Machine-learning estimates, not calculations

alpha-Al2O3 [R-3c], B on Al's site next to C on O's site by estimated HSE06 → pairing energy (> 0 is attractive) for (B(Al)–C(O))^1- formed from B(Al)^0 + C(O)^1- 1.1 eV
zircon (ZrSiO4), defect pair of a calcium dopant on a silicon site and a boron dopant on a silicon site (Ca(Si)–B(Si)) by ML-estimated HSE06 → pairing energy (> 0 is attractive) for EF at midgap -0.29 eV